Output of a DFT surrogate (not first-principles results)

GaO₁₈Sn₃Sr₈V [P3], (112̄1) facet; ML-r²SCAN; valence band maximum below the vacuum level: 4.75 eV
CuLuNaRbTe₃ [P2₁/c], (1 1 0) facet; ML-r2SCAN+rVV10; valence band maximum below the vacuum level: 3.76 eV
MgMn2Ni2O5 [I-4], (210) surface; ML-r2SCAN+U; valence band maximum below the vacuum level: 4.33 eV
BiCs₁₅F₄₆Re₇ [C2/m], (0 0 1) facet; ML-r²SCAN; valence band maximum below the vacuum level: 3.65 eV